Estimates from a network trained on simulations for known or invented materials (not calculations).

NbSbO3 in Pnma / ML-HSE06 / estimated E_gap: 0.00 eV
Sr2Be2IBrF6 in #38 / ML-HSE06 / estimated E_gap: 5.44 eV
USn2Cl8 in #12 / ML-HSE06 / estimated E_gap: 2.85 eV
NiAgP2S6 in #4 / ML-HSE06 / estimated E_gap: 1.39 eV
ThTa(AsO4)3 in #161 / ML-HSE06 / estimated E_gap: 5.78 eV
Li3BiTe2 in P31m / ML-HSE06 / estimated E_gap: 0.52 eV
AlAgMo2O8 in #12 / ML-HSE06 / estimated E_gap: 4.36 eV
(C4H6O4)(CH4OCl2) in #15 / ML-HSE06 / estimated E_gap: 5.77 eV
Y3Rh2B2N3 in #139 / ML-HSE06 / estimated E_gap: 0.00 eV
ZrPbS4 in #36 / ML-HSEsol / estimated E_gap: 1.33 eV
BaSi in Pnma / ML-HSE06 / estimated E_gap: 0.00 eV
Ca3BiSb in #59 / ML-HSE06 / estimated E_gap: 1.03 eV
Lu2ClBr5 in C2 / ML-HSE06 / estimated E_gap: 5.21 eV
SrCa2Ti2O7 in #136 / ML-HSE06 / estimated E_gap: 3.58 eV
Sr3Y8Mg6Si6O31 in #14 / ML-HSE06 / estimated E_gap: 2.10 eV
RaSc2O4 in #12 / ML-HSE06 / estimated E_gap: 4.83 eV
Mg2Te2O7 in #8 / ML-HSEsol / estimated E_gap: 4.39 eV
Mg2UYO6 in #2 / ML-HSE06 / estimated E_gap: 3.57 eV
RuNb in #198 / ML-HSE06 / estimated E_gap: 0.00 eV
Gd2ScInO6 in #157 / ML-HSE06 / estimated E_gap: 4.54 eV
Ag2Co2NpTe6 in #12 / ML-HSE06 / estimated E_gap: 0.00 eV
TiScS in P21/c / ML-GW (G0W0@r2SCAN) / estimated E_gap: 0.39 eV
CaMgNiN2 in #143 / ML-HSE06 / estimated E_gap: 1.82 eV
GeAsS3 in #162 / ML-GW (G0W0@r2SCAN) / estimated E_gap: 1.79 eV